ML-DFT (r2SCAN) gives ordered Sr₀.₈Ba₀.₂O (I4/m) an electron mass (in the ab plane) of 0.54 m_e.
ML-r2SCAN+rVV10 gives Na₂ClF (P4/nmm) an electron mass (in the ab plane) of 0.46 m_e.
ML-DFT (r2SCAN) gives NaAg(BiF₄)₂ (P-3m1) an electron mass (in the ab plane) of 1.04 m_e.
ML-r2SCAN+rVV10 predicts that Bi₄ZrTe₇ (P-3m1) has an electron mass (in the ab plane) of 0.31 m_e.
ML-r2SCAN+rVV10 predicts that KFr₂YI₆ (R3) has an electron mass (in the ab plane) of 3.3 m_e.
ML-DFT (r2SCAN) predicts that Mg₂AlIrO₆ (R3) has an electron mass (in the ab plane) of 4.4 m_e.
ML-DFT (r2SCAN) gives LaAgOS (lanthanum silver oxysulfide) (P4/nmm) an electron mass (in the ab plane) of 0.37 m_e.
ML-DFT (r2SCAN) gives Cu2MgSiS4 (I-42m) an electron mass (in the ab plane) of 0.31 m_e.
ML-DFT (r2SCAN) predicts that CaAgGaF6 (P312) has an electron mass (in the ab plane) of 0.56 m_e.
ML-DFT (r2SCAN) predicts that Cs4Mg3F10 (I4/mmm) has an electron mass (in the ab plane) of 0.48 m_e.
ML-r2SCAN+rVV10 gives Cs₄La₃SbS₈ (R-3m) an electron mass (in the ab plane) of 0.62 m_e.
ML-DFT (r2SCAN) gives CaMnPH (P4/nmm) an electron mass (in the ab plane) of 1.62 m_e.
ML-r2SCAN+rVV10 predicts that GdH₂I (R-3m) has an electron mass (in the ab plane) of 3.8 m_e.
ML-r2SCAN+U gives Ba₆Sr₇Al₆Cr₃O₂₇ (I4/mmm) an electron mass (in the ab plane) of 4.8 m_e.
ML-DFT (r2SCAN) gives AgIn(MoO4)2 (R-3) an electron mass (in the ab plane) of 2.64 m_e.
ML-r2SCAN+rVV10 gives FrKBr₂F₂ (I4mm) an electron mass (in the ab plane) of 2.56 m_e.
ML-r2SCAN+rVV10 predicts that Ga₂TeP₄ (I4/m) has an electron mass (in the ab plane) of 0.47 m_e.
ML-r2SCAN+rVV10 predicts that FrMgSb (P6₃/mmc) has an electron mass (in the ab plane) of 0.121 m_e.
ML-DFT (r2SCAN) predicts that Cu₄CdZnGe₂S₈ (P-42m) has an electron mass (in the ab plane) of 0.159 m_e.
ML-r2SCAN+rVV10 predicts that Cs₈SrAgI₈Cl₅ (I4mm) has an electron mass (in the ab plane) of 4.1 m_e.
ML-DFT (r2SCAN) predicts that CsFeAs (P4₂/mcm) has an electron mass (in the ab plane) of 0.60 m_e.
ML-r2SCAN+rVV10 gives K₃Se₂NCl₁₀ (I4/mmm) an electron mass (in the ab plane) of 0.75 m_e.
ML-DFT (r2SCAN) predicts that Li3Tl3TiO8 (R-3m) has an electron mass (in the ab plane) of 0.40 m_e.
ML-r2SCAN+rVV10 gives KY(BH₄)₄ (potassium yttrium borohydride) (P-42m) an electron mass (in the ab plane) of 2.85 m_e.